Estimated by a model fitted to DFT

ML-estimated HSE06 gives the Fe interstitial and Ag at a site normally held by Si on neighbouring sites in silicon (remark: shallow levels aren't counted) a thermodynamic charge transition level (0/-1) from the valence band of 0.71 eV. estimated HSE06 gives a nearest-neighbor pair of P substituting for O and Ga on the Ge site in rutile GeO2 (space group P42/mnm) (remark: shallow levels aren't counted) a thermodynamic -1/-2 level above the valence band of 2.74 eV. surrogate HSE06 predicts that Mg substituting for Si immediately neighbouring a vacancy left by a missing Si atom in α-quartz SiO2 (remark: shallow levels aren't counted) has a position of the 0/-1 level above the VBM of 2.92 eV. surrogate r2SCAN predicts that interstitially diffusing Ru carrying total charge 0 in InGaAs2 (ordered zinc-blende) has a migration barrier of 0.62 eV. ML-HSE06 predicts that the Sr_Ga substitutional defect as a nearest neighbour of a single In atom replacing Ga in wurtzite GaN has an energy lowering upon pairing, In_Ga(0) + Sr_Ga(-1) → In_Ga–Sr_Ga(-1) of -0.07 eV. ML-HSE06 predicts that In on the Al sublattice paired with N at an interstitial site at nearest-neighbour distance in θ-Al2O3 (remark: shallow levels aren't counted) has a +1/0 level, VBM-referenced of 2.31 eV. ML-predicted HSE06 predicts that Ti(i) with charge +4 in ZrO2 (tetragonal) has a kinetic barrier to long-range diffusion of 2.59 eV. estimated r2SCAN gives interstitially diffusing Pd, q = 0 in cubic BN a hopping barrier for long-range diffusion of 1.49 eV. ML-predicted r2SCAN predicts that the Sb interstitial in charge state +1 in zinc-blende ZnSe has an activation energy for migration of 0.64 eV. ML-HSE06 predicts that scandium on the carbon site beside germanium in place of one silicon atom in 3C-SiC has a E_B (neutral) of 0.2 eV. ML-predicted r2SCAN predicts that the +2 state of interstitial Ti in In2O3 (space group Ia-3) (bixbyite) has a kinetic barrier to long-range diffusion of 1.46 eV. ML-predicted HSE06 gives As substituting for O paired with substitutional Ti on the Hf sublattice in polar orthorhombic HfO2 a binding energy of the +5 complex of 1.47 eV. ML-estimated HSE06 predicts that interstitial molybdenum diffusion in CdTe (space group F-43m) (zinc-blende, charge +1) has a migration barrier of 0.8 eV. ML-estimated HSE06 predicts that the Cl-on-P substitution immediately neighbouring the Al_Ga substitutional defect in zinc-blende GaP (space group F-43m) (remark: shallow levels aren't counted) has a thermodynamic charge transition level (+1/0) from the valence band of 1.49 eV. surrogate r2SCAN predicts that As on C moving with a neighbouring V_C with charge +2 in diamond has a migration barrier of 8.94 eV. ML-estimated HSE gives interstitial vanadium diffusion in cubic cuprous oxide (space group No. 224) (cuprite, doubly positive) a migration barrier of 0.79 eV.